Machine-learning estimates, not calculations

## monoclinic ZrO2, interstitial Cl atom immediately neighbouring B at a site normally held by Zr
ML-predicted HSE06 results
remark: shallow levels aren't counted
transition level above valence band (+3/+2): 0.49 eV